Estimates, from a fitted model

Columns: ML-estimated thermal conductivity [W/(cm K)]; ML-estimated formation enthalpy [eV/at.]
YbBe$_2$C$_2$: 0.213, -0.38
Sr2.88Cu0.09Mn0.009Pb0.021Ga2Si3O12: 0.0354, -3.1
CsLuSe$_6$Sn$_2$: 0.0061, -1.0
Nb$_6$Co$_3$SiS$_{20}$: 0.0411, -0.9
CsAg$_5$S$_3$: 0.00228, -0.39
Cs$_3$AgTe$_2$: 0.0060, -1.0
Cu$_3$NbS$_{3.6}$Te$_{0.4}$: 0.0278, -0.67
Cs$_6$ZrBeF$_{12}$: 0.0066, -3.4
Ba$_{0.25}$Ca$_{0.75}$O: 0.0442, -3.2
Cu$_{0.04}$Ag$_{0.96}$BiTe$_2$: 0.0054, -0.19
YAsPd: 0.0238, -1.3
Tb$_6$GdYIr$_6$O$_{24}$: 0.0265, -2.5
KZnS$_4$P: 0.0144, -0.9
Ga$_4$Ge$_3$O$_{12}$: 0.072, -2.1
LiGa2AgS4: 0.0186, -0.9
SrLi$_4$Dy$_2$Y$_3$F$_{21}$: 0.0320, -4.1
YVCuO: 0.0446, -1.5
S3CsBi2: 0.0058, -0.63
W$_{0.85}$Mo$_{0.15}$Se$_2$: 0.243, -0.66
Cd$_{0.76}$Be$_{0.24}$Te: 0.0208, -0.47
Al$_{0.18}$In$_{0.82}$P: 0.115, -0.42
ScTl0.99Ag0.01S2 (space group P63/mmc): 0.0143, -1.5
Ag$_{0.99}$Cu$_{0.01}$GaTe$_2$: 0.0166, -0.32
Te0.95Se0.05F4 (space group P212121): 0.0093, -2.1